| Formula | Method | Interface energy E_int [J/m^2] |
|---|---|---|
| YRh5 on 6H-SiC(0001) | ML-DFT (r2SCAN) | -0.44 |
| indium phosphide (110) contacted by Zr3Si2 | ML-DFT (r2SCAN) | 0.03 |
| germanium(100) contacted by YPd3 | ML-DFT (r2SCAN) | 0.18 |
| In2AsP(110) contacted by NiGa | ML-DFT (r2SCAN) | 0.88 |
| 4H-SiC(000-1) contacted by Pt7Cu | ML-DFT (r2SCAN) | -0.69 |
| SiGe(110) contacted by tantalum trialuminide | ML-DFT (r2SCAN) | 1.25 |
| silicon(100) contacted by platinum digermanide, with interfacial Ge | ML-DFT (r2SCAN) | 0.55 |
| zinc selenide (110) contacted by erbium monosilicide | ML-DFT (r2SCAN) | -1.13 |
| silicon(110) contacted by ZrNi2Si2, with interfacial Mg | ML-DFT (r2SCAN) | 1.10 |
| silicon(111) contacted by MgIn, with interfacial Sc | ML-DFT (r2SCAN) | 0.18 |
| InGaP2(001) contacted by Pt3In | ML-DFT (r2SCAN) | 0.08 |
| InAlP2(001) contacted by thallium | ML-DFT (r2SCAN) | 0.70 |
| diamond(110) contacted by scandium dihydride | ML-DFT (r2SCAN) | 3.15 |
| gallium nitride (10-10) contacted by V3B2 | ML-DFT (r2SCAN) | 2.10 |
| aluminum nitride (10-10) contacted by HfPd3 | ML-DFT (r2SCAN) | 2.23 |
| YTe on O-terminated diamond(001) | ML-DFT (r2SCAN) | -4.85 |
| 6H-SiC(000-1) contacted by PtSb | ML-DFT (r2SCAN) | 0.89 |
| diamond(110) contacted by divanadium hydride | ML-DFT (r2SCAN) | 2.75 |
| zinc telluride (001) contacted by pentaniobium trisilicide | ML-DFT (r2SCAN) | 1.28 |
| zinc sulfide (110) contacted by Au2Pb | ML-DFT (r2SCAN) | 0.59 |
| α-Ga2O3(0001) contacted by Y5Ge3 | ML-DFT (r2SCAN) | -4.80 |
| aluminum arsenide (001) contacted by tantalum digermanide | ML-DFT (r2SCAN) | 1.36 |
| Mg2Er on AlN(0001) | ML-DFT (r2SCAN) | 1.08 |
| Zr6FeAl2 on CdZnTe2(001) | ML-DFT (r2SCAN) | -0.04 |